Machine-learning estimates for real and hypothetical materials (not calculations):

Crystal	Space group	Method	Predicted band gap [eV]
Ba5Ca4Cu8Pd	#156	ML-DFT-PBEsol	0.00
NH4TlGe2Cl6	Pc	ML-r2SCAN+rVV10	3.38